We used a machine-learned model to estimate what the named method would give for every value below; these are not calculations or measurements. Some random noise has been added.

The overall cluster binding energy (all species neutral, positive when more stable than the fully separated parts) that ML-estimated HSE06 assigns to the In2B2V complex in germanium is about 2.2 eV.
In the case of the vacancy-dopant cluster ZnV in Ge (Fd-3m) with a single Cl interstitial attached, the neutral-interstitial binding energy from ML-estimated HSE06 is 3.1 eV.
Checked the ML-estimated HSE06 binding energy for interstitial Au and the Zr interstitial in adjacent positions in the Ge lattice (remark: all defects neutral) and got 1.73 eV.
The ML-estimated HSE06 result for the total complex binding energy (summed formation energies of the neutral constituents minus that of the neutral cluster) of a vacancy with one Bi and two B on neighbouring lattice sites in Ge (Fd-3m) is 2.1 eV.
In ML-estimated HSE06, the association energy (energy released on pairing, with all species neutral) associated with the first-neighbour pair formed by S on the Si sublattice and the Nb_Si substitutional defect in silicon is 1.99 eV.
Result for an interstitial W atom and In substituting for Ge side by side in SiGe, ordered as zinc blende (the real alloy is random), ML-estimated HSE06 level, pair binding energy (neutral charge states, negative if unbound): 1.3 eV.
When the N interstitial trapped by the dopant-decorated vacancy Al3V in germanium is treated with ML-estimated HSE06, the neutral-interstitial binding energy is about 5.8 eV.
For the first-neighbour pair formed by the Ag interstitial and substitutional N in germanium, the pair binding energy (neutral charge states, negative if unbound) at the ML-estimated HSE06 level of theory is 1.2 eV.
What does ML-estimated HSE06 give for the binding energy (cost of moving the two defects far apart, all species neutral) of the first-neighbour pair formed by N at an interstitial site and a single Ni atom replacing Ge in Ge (Fd-3m)? 1.2 eV.
With ML-estimated HSE06, the capture energy (drop in energy on adding one neutral interstitial to the neutral cluster) for the defect in Ge (Fd-3m) made by adding an interstitial Ag atom to the Sn3V complex is about 2.0 eV.
For SiGe, ordered as zinc blende (the real alloy is random) containing substitutional vanadium on the Si site and the Cu-on-Ge substitution as nearest neighbours (remark: all defects neutral), we find the ML-estimated HSE06 binding energy to be 1.29 eV.
Note on the nearest-neighbour configuration of a single As atom replacing Si and Pd occupying one Ge site in SiGe: neutral complex binding energy with ML-estimated HSE06 is 1.7 eV.
The predicted binding energy (neutral pair relative to its separate neutral parts, positive if bound) for Sc substituting for Si paired with the Al_Si substitutional defect at nearest-neighbour distance in SiGe, ordered as zinc blende (the real alloy is random), using ML-estimated HSE06, is about 0.6 eV.
When one O atom in place of a host Si atom next to Zn occupying one Si site in silicon is treated with ML-estimated HSE06, the association energy (energy released on pairing, with all species neutral) is 2.12 eV.
Going by ML-estimated HSE06, the neutral-interstitial binding energy for a vacant site bordered by two Se in substitutional positions in Si (Fd-3m) after capturing interstitial Sc should be about 3.0 eV.
